Machine-learning estimates, not calculations

Task: estimate the estimated r²SCAN+rVV10 result for hexagonal Zr(10-11) deposited on orthorhombic Sr2Sn(001) (remark: this method failed a lab check: work of separation).
Answer: interfacial work of separation 1.59 J m-2

Task: estimate the estimated r²SCAN+rVV10 result for a film of CuPd(110) on MgWO4(−111) (wolframite type) (remark: this method failed a lab check: a work of adhesion's change between two substrates).
Answer: interfacial work of separation 0.92 J m-2

Task: estimate the estimated r²SCAN+rVV10 result for P63/mmc Ti(0001) on P4/mbm KAlF4(001) (remark: this method failed a lab check: work of separation).
Answer: interfacial work of separation 0.14 J m-2

Q: What does estimated r²SCAN+rVV10 give for monoclinic Hf2Te(001) deposited on tetragonal Sr2Nb5O9(001)?
A: The interfacial work of separation is 1.11 J m-2.

Q: What does estimated r²SCAN+rVV10 give for Pd(001) on KCl(110) (rock salt structure) (remark: this method failed a lab check: a work of adhesion's change between two substrates)?
A: The interfacial work of separation is 0.65 J m-2.

Q: What does estimated r²SCAN+rVV10 give for cubic Nb3Ge(111) deposited on trigonal SrZn2P2(0001) (remark: this method failed a lab check: work of separation)?
A: The interfacial work of separation is 2.84 J m-2.

Task: estimate the estimated r²SCAN+rVV10 result for Ba(110) on Ni2Si(101) (Co2Si structure) (remark: this method has passed no lab check, and failed one on pairs that react).
Answer: interfacial work of separation 2.19 J m-2

Task: estimate the estimated r²SCAN+rVV10 result for Pm-3m HoTl(100) on Cmcm ZrSi2(021).
Answer: interfacial work of separation 2.88 J m-2